According to ML-r²SCAN, monoclinic MnCo<sub>32</sub>Ni<sub>15</sub> (Cm) has a ħω_p of 5.50 eV. According to ML-r²SCAN, ZrCo2B2 (P21/m) has a bulk modulus B<sub>0</sub> of 239 GPa. According to ML-HSE06 with spin–orbit coupling, the In<sub>0.6875</sub>Al<sub>0.25</sub>Ga<sub>0.0625</sub>As–In<sub>0.125</sub>Al<sub>0.875</sub>As<sub>0.125</sub>Sb<sub>0.875</sub> heterointerface, strained to CdSe (110) (remark: this method failed a lab check) has a hole barrier from the first layer into the second layer of -0.32 eV. According to ML-r2SCAN and r2SCAN+rVV10, SnAsBSe4 (Cm) has a total (electronic + ionic) dielectric constant of 36.9. According to an ML model of a dielectric-dependent hybrid with spin–orbit coupling, the KNbO<sub>3</sub>–La<sub>0.5</sub>Y<sub>0.5</sub>ScO<sub>3</sub> heterointerface, strained to Sr<sub>0.5</sub>Pb<sub>0.5</sub>TiO<sub>3</sub> (001) (remark: this method failed a lab check) has an electron barrier from the first layer into the second layer of 3.48 eV. According to ML-r2SCAN+rVV10, V<sub>In</sub> (q = 0) in tetragonal In<sub>2</sub>Se<sub>5</sub> (I4/m) (In-rich growth conditions) has a defect formation energy of 3.64 eV. At the ML-r²SCAN level, the (120) orthorhombic Lu<sub>4</sub>MgSn<sub>4</sub>Ge surface (Pnma) shows a work function of 3.94 eV. At the ML-HSE06+D3 level, monoclinic Mn<sub>15</sub>IrO<sub>48</sub>Cl<sub>16</sub> (Pm) shows an estimated band gap of 1.45 eV. At the ML-r2SCAN on a learned potential's paths level, vanadium vacancy (Vac<sub>V</sub>) diffusion in D88 pentavanadium trisilicide (path: the easiest) shows a migration energy barrier of 1.42 eV. At the ML-r2SCAN+rVV10 level, Li2GaAlTe4 (I-42m) shows an estimated band gap of 1.56 eV. According to an ML model of a learned potential, Si<sub>23.9</sub>Ti<sub>7.2</sub>Mg<sub>5.1</sub>O<sub>56.8</sub>N<sub>7</sub> glass has a density of 2.65 g cm⁻³. According to ML-r²SCAN, cubic Hf<sub>3</sub>TiPt<sub>4</sub>Sn<sub>4</sub> (P-43m) has a G of 65 GPa. According to ML-r2SCAN with HSE06 band edges, F<sub>Se</sub> in cubic RhPSe (P2<sub>1</sub>3) (remark: further charges may be stable) has a donor level (+1/0) above E<sub>v</sub> of 1.53 eV. According to ML-r2SCAN+rVV10, ML SnSe in contact with TiN(110) has a rigid work of separation of 3.06 J m⁻². According to ML-HSE, tetragonal Cu<sub>2</sub>SiGeAs<sub>5</sub>P<sub>5</sub> (I-4) has an electronic contribution to the dielectric constant of 12.3. According to ML-r2SCAN+rVV10, a film of Cd(0001) on WO<sub>3</sub>(−101) (monoclinic tungsten trioxide structure) (remark: this method failed a lab check) has a work of separation of 0.56 J m⁻². At the ML-r2SCAN+rVV10 level, triclinic C<sub>18</sub>H<sub>12</sub>CuIN<sub>6</sub>As<sub>2</sub> (P-1) shows an electron effective mass m* of 4.8 m_e. At the ML model of a dielectric-dependent hybrid with spin–orbit coupling level, the La<sub>0.5</sub>Bi<sub>0.5</sub>Ga<sub>0.5</sub>Sc<sub>0.5</sub>O<sub>3</sub>–LaScO<sub>3</sub> heterointerface, strained to BaTiO<sub>3</sub> (001) (remark: this method failed a lab check) shows an electron barrier from the first layer into the second layer of 1.55 eV. According to ML-r2SCAN with HSE06's shift, Ge-Ta-As-Se glass (25 at.% Ta, 20 at.% As and 18 at.% Se, balance Ge) (remark: a learned potential made the glass; this method failed a lab check) has an estimated Tauc-plot optical bandgap of 1.48 eV. At the ML model of a dielectric-dependent hybrid with spin–orbit coupling level, the KTa<sub>0.5</sub>Sb<sub>0.5</sub>O<sub>3</sub>–K<sub>0.5</sub>Ag<sub>0.5</sub>TaO<sub>3</sub> heterointerface, strained to KTaO<sub>3</sub> (001) (remark: this method failed a lab check) shows a hole barrier from the first layer into the second layer of -0.63 eV. At the ML-HSE level, the (101) orthorhombic Sm(OH)<sub>2</sub>Cl surface (Pnma) (from the bulk band edges) (remark: 4f levels left out) shows an ionisation energy of 7.89 eV. According to ML-r2SCAN+rVV10, orthorhombic Ac<sub>4</sub>AsSe<sub>3</sub> (Cmmm) has an estimated band gap of 0.00 eV. At the ML-r2SCAN+rVV10 with HSE06 band edges level, cubic K<sub>2</sub>O(111) contacted by cubic YMg(100), coincidence cell 2 (remark: this method failed a lab check) shows a Schottky barrier height for electrons of 1.13 eV. According to ML-r²SCAN, cubic strontium magnesium tungstate has a valence-band hole effective mass of 1.92 m_e. At the ML-HSE level, H<sub>i</sub> in barium tungstate-II (remark: further charges may be stable) shows a donor level (+1/0) above E<sub>v</sub> of 3.93 eV. At the ML-r2SCAN+rVV10 level, a film of Na(110) on B-terminated W<sub>2</sub>B(001) (CuAl2 structure) (remark: this method failed a lab check) shows a work of separation of 1.53 J m⁻². According to ML-r2SCAN+rVV10, rhombohedral Sr<sub>3</sub>In<sub>2</sub>P<sub>4</sub> (R32) has an average linear thermal expansion coefficient at 300 K of 11.7 ×10⁻⁶ K⁻¹. At the ML-r2SCAN+rVV10 level, monoclinic Cs<sub>5</sub>NaCl<sub>6</sub> (C2/m) shows an electron effective mass m* of 0.43 m_e. According to ML-r²SCAN, the (001) surface of KSrBi2O6 (I-42m) has a specific surface energy of 0.82 J m⁻². According to ML-r2SCAN+rVV10, orthorhombic Sr<sub>4</sub>Cu<sub>2</sub>O<sub>7</sub> (Cmmm) has a G of 59 GPa. According to ML-r²SCAN, NbN on Si(001) has an interface energy per unit area of 0.56 J m⁻². At the ML model of the study of a defect (r2SCAN, against HSE06's band edges) level, Ge on Si's site in CdZnSi2As4 (I-4) (remark: further charges may be stable) shows a defect formation enthalpy at mid-gap E<sub>F</sub> under the growth conditions most favourable to the defect of 0.05 eV.